A fitted model's guesses for possibly hypothetical materials (not first-principles results):

Compound & Space group & Functional & Effective LO phonon energy ħω_LO [meV] \\
\hline
GaLaO$_3$ & Imma, No. 74 & ML-r2SCAN & 63.4 \\
kosnarite (KZr$_2$P$_3$O$_{12}$) & - & ML-r2SCAN & 71.9 \\
AlScTeO$_6$ & P4$_2$nm, No. 102 & ML-r2SCAN & 87.1 \\
SrNb$_2$O$_{11}$P$_2$ & R$\bar{3}$c, No. 167 & ML-r2SCAN & 72.1 \\
Sn$_5$Cd$_3$Rb$_4$P$_7$N$_3$ & Cc, No. 9 & ML-r²SCAN+rVV10 and r²SCAN & 27.8 \\
MoNa$_3$O$_4$ & Pmn2$_1$, No. 31 & ML-r²SCAN+U & 52.7 \\
AlNa$_3$P$_2$ & Ibam, No. 72 & ML-r2SCAN & 29.4 \\
C$_{14}$H$_{10}$Hg$_2$S$_2$ & C2/c, No. 15 & ML-r²SCAN+rVV10 and r²SCAN & 15.7 \\